These calculated values have been blurred a little, so none is exact

formula, space group, case, functional, result
HfO2, Pca21, 1NN complex of F occupying one O site with Ti occupying one Hf site, approximate HSE06, transition level for +2/+1 relative to the VBM 0.7 eV
"crystalline InGaZnO4, with Ga and Zn ordered in rows", -, Hf on the In site next to a V_O vacancy, approximate HSE06, energy gain upon Hf_In(+1) + v_O(0) → Hf_In–v_O(+1) -0.3 eV
In2O3, -, "diffusing Ni interstitials with charge +2, bixbyite, unpaired electrons: 2", approximate HSE06, long-range migration barrier (in all three dimensions) 1.49 eV
wurtzite GaN, -, V_N defect adjacent to O occupying one N site, approximate HSE06, "energy lowering upon pairing, O_N(+1) + v_N(+1) → O_N–v_N(+2) -0.61 eV"